Surrogate-model predictions

{"formula": "HfO2", "sg": "Pca21", "case": "substitutional C on the O site paired with Re at a site normally held by Hf at nearest-neighbour distance", "xc": "surrogate HSE06", "remark": "shallow levels aren't counted", "thermodynamic +8/+7 level above the valence band [eV]": 1.43}